- HfTaB2N in R3m, no. 160: ML-DFT (r2SCAN) resistivity at 300 K 14 μΩ cm
- Si0.09375Ge0.90625/AlAs0.75Sb0.25 on Ge(110): ML-HSE06 + spin-orbit coupling (remark: this method failed a lab check) hole barrier from the first layer into the second 0.7 eV
- BaBi2S4 in Pnma, no. 62: ML-evGW0 estimated band gap 2.0 eV
- InAl3As4 in P-43m, Mg on In's site: ML-r2SCAN with HSE06 band edges (remark: further charges may be stable) transition level above valence band (0/-1) 0.1 eV
- InGePS in P6_3mc, no. 186, at T = 300 K: ML-r2SCAN+rVV10 isotopically pure lattice thermal conductivity 22 W/(m K)
- Lu2Mg3Si6Ge6O30 in P21/m: ML-DFT (r2SCAN) estimated band gap 4.4 eV
- Sr3Al2P4 in C2/c, no. 15: ML-r2SCAN+rVV10 estimated band gap 1.6 eV
- Mg in Ta at 600 K: ML-DFT (r2SCAN) free energy of segregation to grain boundaries -0.6 eV